Properties predicted by machine learning for real and hypothetical materials (not first-principles results)

ML-r2SCAN meta-GGA gives the (102) surface of monoclinic Zr₃Si₂AlSe₃ (P2₁/m) an E_surf of 0.90 J/m^2. ML-r2SCAN meta-GGA predicts that orthorhombic Mn₄Al₈FeP₃ (Cmmm) has a plasma energy ħω_p of 2.24 eV.